Surrogate-model predictions

ML-estimated HSE06 gives the V_Hf-Cu_i complex in HfSiO4 (I41/amd) (remark: shallow levels aren't counted) a depth of the -1/-2 level below the CBM of 5.25 eV.

ML-HSE06 gives the Br_O substitutional defect and N on the O sublattice side by side in hexagonal La2O3 (remark: shallow levels aren't counted) a ε(0/-2) measured down from the conduction band edge of 0.51 eV.

ML-predicted HSE06 gives B at a site normally held by Zr immediately neighbouring S on the O sublattice in m-ZrO2 (remark: shallow levels aren't counted) an energy of the +3/+1 transition below the conduction band bottom of 3.08 eV.

estimated HSE06 predicts that Na on Si's site next to Zr on Si's site in alpha-quartz SiO2 (P3221) (remark: shallow levels aren't counted) has a transition level below conduction band (+1/0) of 6.2 eV.

estimated HSE06 predicts that a nearest-neighbor pair of Zn replacing an In atom and Ca at an In site in bixbyite In2O3 (remark: shallow levels aren't counted) has a +1/0 thermodynamic level below the CBM of 1.99 eV.

ML-HSE06 predicts that Zn in place of one Mg atom beside S in place of one O atom in periclase (MgO) (remark: shallow levels aren't counted) has a CBM-referenced depth of ε(+4/+2) of 6.28 eV.

ML-estimated HSE06 gives Nb on Ga's site next to Zn on Ga's site in beta-Ga2O3 (C2/m) (remark: shallow levels aren't counted) an energy of the +1/0 transition below the conduction band bottom of 0.91 eV.

ML-HSE06 gives the As_Si-Cu_i complex in silicon (remark: shallow levels aren't counted) a transition level below conduction band (+1/0) of 0.38 eV.

ML-estimated HSE06 predicts that Cl at a C site next to a Sb atom occupying a C site in 4H-SiC (remark: shallow levels aren't counted) has an energy of the +3/+2 transition below the conduction band bottom of 1.46 eV.

ML-predicted HSE06 predicts that a C_i interstitial next to a Ni_i interstitial in zinc-blende GaSb (remark: shallow levels aren't counted) has a 0/-2 level below the conduction band minimum of 0.11 eV.

ML-HSE06 predicts that the In_Zn substitutional defect adjacent to Si occupying one Zn site in zinc-blende ZnSe (remark: shallow levels aren't counted) has a ε(+3/+1) measured down from the conduction band edge of 0.83 eV.

surrogate HSE06 predicts that As substituting for O paired with interstitial Mn at nearest-neighbour distance in alpha-quartz GeO2 (P3121) (remark: shallow levels aren't counted) has a CBM-referenced depth of ε(0/-1) of 0.22 eV.

ML-estimated HSE06 predicts that a complex of strontium substituting for hafnium and interstitial fluorine in polar orthorhombic HfO2 (remark: shallow levels aren't counted) has a charge transition level (0/-1) below the conduction band minimum of 5.15 eV.

ML-estimated HSE06 predicts that a complex of Mg substituting for C and an extra F atom between lattice sites at nearest-neighbour separation in C (Fd-3m) (remark: shallow levels aren't counted) has a +1/0 level below the conduction band minimum of 5.08 eV.

surrogate HSE06 gives the B_La-Li_Al pair in rhombohedral LaAlO3 (remark: shallow levels aren't counted) a E_C − ε(0/-1) of 4.14 eV.

ML-estimated HSE06 gives an extra Mn atom between lattice sites immediately neighbouring F occupying one Te site in zinc-blende CdTe (F-43m) (remark: shallow levels aren't counted) a transition level below conduction band (+1/0) of 0.41 eV.